Estimates from a network trained on simulations for known or invented materials:

Task: estimate the ML-r²SCAN result for TiAu₂Al₂ in #216.
Answer: estimated energy gap 0.00 eV

Q: What does ML-r²SCAN give for amorphous Mg38Pu28Si24Y10 oxide (remark: a learned potential made the glass)?
A: The ΔE_form is -3.02 eV atom⁻¹.

Q: What does ML-r2SCAN+rVV10 give for Ni (111) deposited on BeO (101̄0) (wurtzite type) (remark: this method failed a lab check)?
A: The interfacial work of separation is 0.93 J/m2.

Task: estimate the ML-r²SCAN result for CoRh₂Al₃ in #123.
Answer: bulk resistivity at room temperature 6.4 μΩ cm

Q: What does ML-r²SCAN give for SrPb2 in P-3m1?
A: The bulk resistivity at room temperature is 59 μΩ cm.

Task: estimate the ML-r2SCAN+rVV10 with HSE06 band edges result for monolayer SnO on CoSi2(111) (remark: this method failed a lab check).
Answer: electron injection barrier 1.58 eV

Q: What does ML-r2SCAN+rVV10 give for Cr₃Fe₄SiAs₉ in #16?
A: The bulk modulus K is 97 GPa.

Q: What does ML-r²SCAN give for a neutral oxygen vacancy (V_{O}) in magnesium tellurite (MgTeO₃) in #61 (oxygen chemical potential at its upper limit)?
A: The defect formation energy is 3.43 eV.

Q: What does ML-PBEsol with spin–orbit coupling give for IrTe2 in P-3m1?
A: The bulk resistivity at room temperature is 36.2 μΩ cm.

Q: What does ML-r2SCAN+rVV10 give for Na₄In₂CuAg₃Te₉S₅ in #2 (absolute temperature 300 K)?
A: The lattice thermal conductivity without isotope scattering is 0.38 W m⁻¹ K⁻¹.

Task: estimate the ML-r2SCAN+rVV10 with HSE06 band edges result for Zn on Mg's site in MgCdZn2Se4 in I-42m (in the growth that favours it most) (remark: further charges may be stable).
Answer: midgap formation energy -0.05 eV

Q: What does ML-r²SCAN give for the Ga₂AsSb (110)/NbCrN interface?
A: The interfacial energy is 0.46 J/m2.

Q: What does ML-r²SCAN give for DyAl3(BO3)4 in R32?
A: The formation energy from the elements is -3.09 eV atom⁻¹.

Task: estimate the ML-HSE result for the (110) facet of RbScF₄ in #46 (from the bulk band edges).
Answer: ionization energy 9.64 eV

Task: estimate the ML-r²SCAN result for ordered Ba₀.₅Sr₀.₅Te₂O₅ in #60 (absolute temperature 300 K).
Answer: lattice thermal conductivity without isotope scattering 0.86 W m⁻¹ K⁻¹

Task: estimate the ML-r²SCAN result for LuCoSe2 in P63/mmc (at 300 K).
Answer: lattice thermal conductivity without isotope scattering 3.4 W m⁻¹ K⁻¹